Properties predicted by machine learning for known or invented materials

Rb2CaC2O6 [R-3m] by ML-r²SCAN → m_e* 0.78 mₑ
Li2K3IO6 [C2/m] by ML-r²SCAN → m_e* 0.63 mₑ
MgCl2·6H2O [C2/m] by ML-r2SCAN+rVV10 → m_e* 0.47 mₑ
SiGeB2P2 [P3m1] by ML-r²SCAN → m_e* 0.33 mₑ
SnZnRb2O4 [Pca21] by ML-r²SCAN → m_e* 0.39 mₑ
NiTcTl6Be2F16 [Cmc21] by ML-r²SCAN → m_e* 20.8 mₑ
CeAcTl2Se4 [Cm] by ML-r2SCAN+rVV10 → m_e* 13.4 mₑ
K4Li3HW4O16 [Cc] by ML-r²SCAN → m_e* 6.0 mₑ
C12H14CaN8 [P21/c] by ML-r2SCAN+rVV10 → m_e* 5.3 mₑ
PrLaTe3 [Pnma] by ML-r2SCAN+rVV10 → m_e* 0.45 mₑ
AlHgSc [F-43m] by ML-HSE06 with spin-orbit coupling where it matters, over all directions → m_e* 0.53 mₑ
C16H8O10P2 [I4122] by ML-r2SCAN+rVV10 → m_e* 5.9 mₑ
Bi2RbCl7 [Cmmm] by ML-r2SCAN+rVV10 → m_e* 0.38 mₑ
Sr3O2S [P-3m1] by ML-r2SCAN+rVV10 → m_e* 0.51 mₑ
ordered Mg1.5Zn3.5TiO7 [Pna21] by ML-r²SCAN → m_e* 0.46 mₑ
CeNa3Sb3S8 [R-3m] by ML-r2SCAN+rVV10 → m_e* 19.8 mₑ
AuCu2F6 [C2/c] by ML-r²SCAN → m_e* 8.7 mₑ
Mg3PBr2F [Pm] by ML-r2SCAN+rVV10 → m_e* 0.34 mₑ
C15H11NO [P-1] by ML-r2SCAN+rVV10 → m_e* 5.7 mₑ
BiMnLiS4 [P-6m2] by ML-r²SCAN → m_e* 1.12 mₑ
Sr2C3 [Fdd2] by ML-r²SCAN → m_e* 0.85 mₑ
Ca2Rb3H4F3 [Immm] by ML-r²SCAN → m_e* 0.88 mₑ
WPaCsO6 [Imma] by ML-r²SCAN → m_e* 1.32 mₑ
Rb3AlO3 [C2/m] by ML-r2SCAN+rVV10 → m_e* 0.43 mₑ
CrCuCaSe3 [P21/m] by ML-r²SCAN → m_e* 1.81 mₑ
V3HfO9 [Cmc21] by ML-r2SCAN+U → m_e* 2.46 mₑ
BaCaSr2(BO3)2F2 [P-3c1] by ML-r²SCAN → m_e* 0.55 mₑ
DyRbTe4 [P4/nbm] by ML-r2SCAN+rVV10 → m_e* 0.52 mₑ
KVP2Se6 [P2/c] by ML-r2SCAN+rVV10 → m_e* 6.9 mₑ
CoO2H [R-3m] by ML-r2SCAN+U → m_e* 1.28 mₑ
WDyB4 [Pbam] by ML-r²SCAN → m_e* 0.48 mₑ
LiSbSiO5 [C2/c] by ML-r²SCAN → m_e* 0.51 mₑ